Machine-learning estimates, not calculations

Calculations on yttrium disilicate (110) [C2/m] with a copper(100) [Fm-3m] overlayer with estimated r2SCAN+rVV10 (remark: this method failed a lab check: work of separation) yield a W_sep of 0.95 J m⁻².

Calculations on LiGa(111) [Fd-3m] with a niobium nitride (100) [Fm-3m] overlayer with estimated r2SCAN+rVV10 yield a W_sep of 1.3 J m⁻².

With estimated r2SCAN+rVV10, we obtain for osmium(0001)/yttrium fluoride (111) (remark: this method failed a lab check: a work of adhesion's change between two substrates) a W_sep of 0.72 J m⁻².

Calculations on titanium diboride (10-12) [P6/mmm] with a ruthenium(10-10) [P63/mmc] overlayer with estimated r2SCAN+rVV10 yield a W_sep of 4.88 J m⁻².

With estimated r2SCAN+rVV10, we obtain for iridium(110) [Fm-3m] with a titanium hydride (112) [I4/mmm] overlayer a W_sep of 4.02 J m⁻².

Calculations on Co2AlSi2(11-20) [P-3m1] with a V3Ge(100) [Pm-3n] overlayer with estimated r2SCAN+rVV10 yield a W_sep of 3.49 J m⁻².

Calculations on praseodymium dihydride (111) [Fm-3m] with a gold(100) [Fm-3m] overlayer with estimated r2SCAN+rVV10 yield a W_sep of 2.14 J m⁻².

Calculations on copper indium oxide (01-12) [R-3m] with a calcium hexafluoroplatinate (01-12) [R-3] overlayer with estimated r2SCAN+rVV10 yield a W_sep of 0.65 J m⁻².

Calculations on SrGa2Te4(010) [Cccm] with a rhodium silicide (111) [P213] overlayer with estimated r2SCAN+rVV10 (remark: this method failed a lab check: work of separation) yield a W_sep of 1.37 J m⁻².

With estimated r2SCAN+rVV10, we obtain for NbRh3(100) [Pm-3m] with a zinc(0001) [P63/mmc] overlayer a W_sep of 3.7 J m⁻².

With estimated r2SCAN+rVV10, we obtain for Cmcm La3TaO7(110) on I4/mmm Ba2HfS4(110) a W_sep of 0.92 J m⁻².

Calculations on copper zinc silicon sulfide (010) [Pmn21] with a cobalt monogermanide (110) [C2/m] overlayer with estimated r2SCAN+rVV10 (remark: this method failed a lab check: work of separation) yield a W_sep of 1.22 J m⁻².